NaFeSb is known to have a room-temperature ML-estimated work function Φ of 2.20 eV.